None of the values below was calculated or measured; each is a machine-learned estimate of what the named method would yield. Some random noise has been added.

Based on surrogate HSE, the pairing energy for neutral pair from neutral constituents (positive means attraction) for a vacancy of As next to interstitial Fe in CuAu-I ordered InGaAs2 (P-4m2, an ordered alloy) is estimated at 1.65 eV.
Q: What is the surrogate HSE E<sub>bind</sub> (neutral pair from neutral constituents, isolated defects minus complex) for the W<sub>i</sub>–Sb<sub>Be</sub> complex in bromellite (BeO)? A: 0.36 eV.
When the sodium-titanium pair (Na_i–Ti_i) in fluorite ceria is treated with surrogate HSE, the binding energy of the complex (neutral defects, isolated defects minus complex) is about 1.3 eV.
[surrogate HSE] The binding energy (positive if they attract) (between neutral defects) for an O-site vacancy neighboring W at the Hf position in monoclinic ZrHfO$_{4}$ (Pc, no. 7, alloy in an ordered configuration) is about 2.4 eV.
The Eb (neutral pair from neutral constituents, positive = bound) that surrogate HSE assigns to an As(S)-Ta(Zn) pair in cubic ZnS is about 3.6 eV.
The binding energy of the complex (positive if bound) for neutral defects obtained with surrogate HSE for the Ga_Sn-Si_O associate in α-tin(II) oxide is 1.2 eV.
If you need the complex binding energy (positive if bound) for neutral defects for a complex of an interstitial O atom and an interstitial Ru atom in ZnTe (zinc telluride) (F-43m), surrogate HSE gives 2.01 eV.
The short answer is that the surrogate HSE E_b (positive if bound) for neutral pair from neutral constituents for the Li-Sc pair (Li_i–Sc_i) in 2H-MoS2 (P63/mmc, No. 194) is 0.7 eV.
Estimated neutral binding energy (referenced to the two isolated neutral defects, positive if pairing is favoured) for one magnesium atom in place of a host Te atom directly beside an extra zinc atom on the monolayer in MoTe2 monolayer (surrogate HSE): 1.8 eV.
Within surrogate HSE, the binding energy of the complex for neutral defects (positive means attraction) for Ca on Ga's site next to F on Sb's site in zinc-blende GaSb (F-43m) comes to about 2.60 eV.
Q: What is the surrogate HSE association energy (positive means attraction) for neutral pair from neutral constituents for the complex formed by a Ca substitutional on W and a N substitutional on Se (CaW–NSe) in 2H-WSe2 (P6_3/mmc)? A: 0.4 eV.
Estimated binding energy for neutral defects (energy released on pairing) for Ga on Si's site next to interstitial B in 4H-SiC (P63mc) (surrogate HSE): about 3.47 eV.
The entry for a pair made of N-site Cl and N-site Cl in c-BN records the surrogate HSE pairing energy (energy released on pairing) for neutral pair from neutral constituents as about 0.8 eV.
